Task: estimate the ML-r²SCAN result for LaZn5 on GaN(000-1).
Answer: interfacial energy σ 1.01 J m-2

Task: estimate the ML-r2SCAN+rVV10 result for cubic LaPb<sub>3</sub> (111)/cubic La<sub>2</sub>O<sub>3</sub> (110) (remark: this method failed a lab check).
Answer: work of separation 0.91 J m-2

Q: What does ML-r2SCAN+rVV10 with HSE06 band edges give for a L12 HfIr<sub>3</sub> (110)/tetragonal SnO (001) Schottky contact (remark: this method failed a lab check)?
A: The n-type barrier height is 0.02 eV.

Q: What does an ML model of a dielectric-dependent hybrid + spin-orbit coupling give for a SrZr<sub>0.25</sub>Sn<sub>0.75</sub>O<sub>3</sub>/AgTaO<sub>3</sub> heterostructure, coherently strained to (001)-oriented PbHfO<sub>3</sub> (remark: this method failed a lab check)?
A: The CBM of AgTaO<sub>3</sub> relative to SrZr<sub>0.25</sub>Sn<sub>0.75</sub>O<sub>3</sub> is -0.90 eV.

Task: estimate the ML-r²SCAN result for SrY2PdO5 (P4/mbm).
Answer: static dielectric constant κ 26.8

Q: What does ML-r²SCAN give for Sn2Rh2Si3 (Cmcm)?
A: The shear modulus μ is 57 GPa.

Q: What does ML-r2SCANh give for K2GeSe3 (Cc)?
A: The static dielectric constant κ is 7.6.

Q: What does ML-r2SCAN+rVV10 with HSE06 band edges give for Zn (10-10)/ML GeS (remark: this method failed a lab check)?
A: The n-type barrier height is 0.94 eV.

Q: What does ML-HSE give for tetragonal CdTe (I-42d) (remark: without LO-TO splitting)?
A: The maximum zone-center phonon frequency (no LO-TO splitting) is 150 cm^-1.

Q: What does ML-optB86b-vdW give for HfMgNO (P63/mmc)?
A: The enthalpy of formation is -2.20 eV atom⁻¹.

Q: What does ML-GW (G0W0 from r2SCAN) give for orthorhombic YInTe<sub>3</sub> (Cmc2<sub>1</sub>)?
A: The estimated E<sub>g</sub> is 1.72 eV.

Q: What does ML-r²SCAN give for amorphous P60Se40 (remark: a learned potential made the glass)?
A: The dielectric constant κ (static) is 9.5.